Surrogate-model predictions

According to ML-predicted HSE, Ge on B's site next to interstitial Li in h-BN (P63/mmc) has an E<sub>bind</sub> for neutral pair from neutral constituents (positive means attraction) of 3.64 eV. At the estimated HSE level, Pd<sub>i</sub> diffusion in Si<sub>2</sub>N<sub>2</sub>O (Cmc2<sub>1</sub>, no. 36) (orthorhombic, q=+2) shows a migration barrier of 0.57 eV. According to surrogate HSE, the Zr–Cl complex (Zr<sub>Al</sub>–Cl<sub>i</sub>) in α-Al<sub>2</sub>O<sub>3</sub> (R-3c, no. 167) has an E<sub>bind</sub> for (Zr<sub>Al</sub>–Cl<sub>i</sub>)[−1] from Zr<sub>Al</sub>[0] + Cl<sub>i</sub>[−1] (positive means attraction) of 1.1 eV. At the ML-estimated HSE level, the Fe–F complex (Fe<sub>Hf</sub>–F<sub>i</sub>) in monoclinic HfO<sub>2</sub> (P2<sub>1</sub>/c, no. 14) shows an E<sub>bind</sub> for (Fe<sub>Hf</sub>–F<sub>i</sub>)[0] from Fe<sub>Hf</sub>[0] + F<sub>i</sub>[0] (positive means attraction) of 0.64 eV.